These calculated values have been blurred a little, so none is exact

α-Al2O3, La_Al-Cu_i complex by approximate HSE06 (remark: the host may rearrange around La_Al–Cu_i(-1)) → transition level above valence band (+1/-1) 6.95 eV